Estimates, from a fitted model

# ML-estimated elastic constant c44 [GPa]
ordered Cs₀.₅Rb₀.₅Cl (#225), 4.54
Rb₂BiAgBr₆ (#225), 7.6
Ge₀.₈₇Tl₀.₁₃, 37.0
Gd3Al6Cu6B8C5, 86
Zr0.87Y0.13O1.909, 61
Ni0.3Au0.7, 60
LaO6, 15.8
VH5, 15.3